Learned estimates of DFT results for real and hypothetical materials (not first-principles results):

rock salt-type BaO(001) covered by Rh(001) / ML-r2SCAN+rVV10 (remark: this method failed a lab check) / work of adhesion Wad (at most 2γ_metal) 1.30 J/m2
Cu(111) on MoC(10−11) (tungsten carbide structure) / ML-r2SCAN+rVV10 (remark: this method failed a lab check) / work of adhesion Wad (at most 2γ_metal) 3.23 J/m2